La3YSn4O14 (0001) surface [R-3m] | ML-r²SCAN+rVV10 | valence band maximum below the vacuum level: 5.50 eV
melt-quenched amorphous germanium gallium strontium oxide (Ge0.71Ga0.15Sr0.14O1.785) | ML-r²SCAN+rVV10 (remark: a learned potential made the glass) | elastic modulus: 60 GPa
RbNaLaTaO5 [P4/nmm] | ML-DFT-r2SCAN | r2SCAN electronic dielectric constant: 3.33
4H-SiC(0001) covered by LaSe | ML-r²SCAN with HSE06 band edges (remark: this method failed a lab check) | electron Schottky barrier: 0.93 eV